# Learned estimates of DFT results for real and hypothetical materials (not simulated directly)

We ran ML-r2SCAN on the (104) surface of PdCuAu6 [P4/mmm] and found that its ΔE_O* (r2SCAN) is 2.0 eV.

When a (0001) slab of rubidium tin cadmium phosphide (Rb2SnCd3P4) [P-3m1] is calculated with an ML model of the study of adsorption in HSE06 (starting from r2SCAN's structures), the ΔE_O* (HSE06) is 0.9 eV.